Within ML-r²SCAN+rVV10, bilayer SnI2 (remark: this method failed a lab check) is found to have an ideal work of separation of 0.186 J/m^2.

Within ML-r²SCAN+rVV10, double-layer FeC2N2Se2 (remark: this method failed a lab check) is found to have an ideal work of separation of 0.226 J/m^2.